Machine-learning estimates, not calculations

4H-carborundum, diffusion of the Ca_C-Vac_C complex, +2 charge state; surrogate hybrid DFT (HSE06); migration barrier 5.07 eV
o-hafnium(IV) oxide (Pca21), tungsten–lutetium complex (W_Hf–Lu_Hf); surrogate hybrid DFT (HSE06); pair binding energy ((Lu_Hf-W_Hf)′′′′′′′ from Lu_Hf′ + W_Hf′′′′′′, energy released on pairing) -0.57 eV
GaN (gallium mononitride), yttrium–silver complex (Y_Ga–Ag_Ga); estimated hybrid DFT (HSE06) (remark: shallow levels aren't counted); (+1/0) CTL above the VBM 0.13 eV
α-Al2O3 (R-3c), Be on Al's site next to Sn on Al's site; ML-hybrid DFT (HSE06); pair binding energy (E_F at the VBM, energy released on pairing) -0.42 eV
bixbyite diindium trioxide (Ia-3), yttrium–arsenic complex (Y_In–As_In); ML-estimated hybrid DFT (HSE06); pair binding energy (neutral defects, energy released on pairing) 0.21 eV
alpha-quartz SiO2 (P3221), Ge on Si's site next to O on Si's site; ML-hybrid DFT (HSE06) (remark: shallow levels aren't counted); donor ionization energy (+1/0) 5.79 eV
AlN (aluminium nitride), manganese–hafnium complex (Mn_Al–Hf_Al); ML-predicted hybrid DFT (HSE06) (remark: shallow levels aren't counted); (+1/0) CTL above the VBM 1.75 eV
diamond cubic Si (Fd-3m), S on Si's site next to interstitial K; surrogate hybrid DFT (HSE06); pair binding energy ((S_Si-K_i)^{×} from S_Si^{×} + K_i^{•} + e⁻, energy released on pairing) 0.8 eV
tetragonal zirconium(IV) oxide, diffusion of the Zn_Zr-Vac_Zr complex, -6 charge state; estimated hybrid DFT (HSE06); migration barrier 2.59 eV